{"compound": "Mg2Tl2CuRh3WO14", "space_group": "P2", "method": "ML-DFT-r2SCAN", "electron effective mass m* [m₀]": 3.0}
{"compound": "tetragonal Ag2O4SnZn", "space_group": "No. 82", "system": "carriers: electrons", "method": "ML-HSE06 with spin-orbit coupling where it matters, over all directions", "electron effective mass m* [m₀]": 0.215}
{"compound": "Sr3TeO4Br2", "space_group": "Amm2", "method": "ML-DFT-r2SCAN", "electron effective mass m* [m₀]": 1.07}
{"compound": "rhombohedral Cs2Cu3F12Hf", "space_group": "No. 166", "method": "ML-DFT-r2SCAN", "electron effective mass m* [m₀]": 5.3}